Predictions of a model fitted to DFT for possibly hypothetical materials (not simulated directly)

| crystal | theory | remark | electron barrier [eV] |
|---|---|---|---|
| ML HfSe2/Zn(0001) interface | ML-r2SCAN+rVV10 with HSE06 band edges | this method failed a lab check | 0.22 |
| ML WSSe (Se side down)/PdBi2 interface | ML-r2SCAN+rVV10 with HSE06 band edges | this method failed a lab check | 0.66 |
| ML WSSe (S side down)/TiN(110) interface | ML-r2SCAN+rVV10 with HSE06 band edges | this method failed a lab check | 0.30 |
| ML PtSe2/In(101) interface | ML-r2SCAN+rVV10 with HSE06 band edges | this method failed a lab check | 0.62 |
| ML ZrS3/Nb(110) interface | ML-r2SCAN+rVV10 with HSE06 band edges | this method failed a lab check | -0.04 |
| ML ZrSe2/Fe(110) interface | ML-r2SCAN+rVV10 with HSE06 band edges | this method failed a lab check | 0.31 |
| ML antimonene/Td-WTe2 interface | ML-r2SCAN+rVV10 with HSE06 band edges | this method failed a lab check | 1.32 |
| ML MoSe2/TiSe2 interface | ML-r2SCAN+rVV10 with HSE06 band edges | this method failed a lab check | 1.54 |
| ML PdSe2/VS2 interface | ML-r2SCAN+rVV10 with HSE06 band edges | this method failed a lab check | 1.64 |
| ML ZrNCl/Zn(10-10) interface | ML-r2SCAN+rVV10 with HSE06 band edges | this method failed a lab check | 0.21 |
| ML SnS/NiSi2(110) interface | ML-r2SCAN+rVV10 with HSE06 band edges | this method failed a lab check | 1.14 |
| ML InSe/Ti2CCl2 interface | ML-r2SCAN+rVV10 with HSE06 band edges | this method failed a lab check | 0.70 |
| ML ZrS2/ZrTe2 interface | ML-r2SCAN+rVV10 with HSE06 band edges | this method failed a lab check | 0.27 |
| ML BiOI/TaSe2 interface | ML-r2SCAN+rVV10 with HSE06 band edges | this method failed a lab check | 0.76 |
| ML WS2/Rh(100) interface | ML-r2SCAN+rVV10 with HSE06 band edges | this method failed a lab check | 0.96 |
| ML SnS/Ni(111) interface | ML-r2SCAN+rVV10 with HSE06 band edges | this method failed a lab check | 0.77 |